Values estimated by a neural network for real and hypothetical materials (not calculations):

[ML-r²SCAN+rVV10 with HSE06 band edges] HfSiS–SnS monolayer interface (remark: this method failed a lab check): electron barrier = 1.60 eV
[ML-DFT-r2SCAN] PtGa2 on InAlAs2(110): interface energy = 0.73 J/m²
[ML-DFT-r2SCAN] Zr in Ni at 400 K: free energy of segregation to grain boundaries = -1.16 eV
[ML-HSEsol] Ba3CaO4 [R-3c, No. 167]: estimated band gap = 3.57 eV